{"compound": "amorphous Hf0.7Ba0.3O1.59Cl0.18 on SiGe", "method": "ML-r2SCAN with hybrid band edges", "remark": "a learned potential made the glass; this method failed a lab check", "electron tunneling barrier [eV]": 2.1}
{"compound": "film of amorphous CaZrO3 on InAs", "method": "ML-r2SCAN with hybrid band edges", "remark": "a learned potential made the glass; this method failed a lab check", "electron tunneling barrier [eV]": 3.3}